Gd5Y11O24 in P1
functional: ML-r2SCAN
static permittivity: 13.2

GaCu₆Pt₅ intermetallic in C2/m
functional: ML-r2SCAN
plasma frequency: 5.79 eV

CrPd4Pt4 in I4/mmm
functional: ML-r2SCAN
bulk modulus: 216 GPa

strontium indium selenide (SrIn₂Se₄) in Fddd, In-on-Se antisite defect
functional: ML-DD-RSH-CAM
remark: further charges may be stable
transition level above valence band (+1/0): 2.30 eV

SbInSn(111) in F4̄3m
functional: ML-RPBE
adsorption energy of OOH by RPBE: 3.41 eV

Ti2Al5Ge in Cmmm, (001) surface
functional: ML-r2SCAN
surface energy: 1.65 J/m²

K3AgSe2 in Ibam
functional: ML-r2SCAN
hole mass: 3.6 m_e

protactinium hafnium selenide (PaHfSe₄) in C2/m
functional: ML-HSE06
estimated band gap: 1.01 eV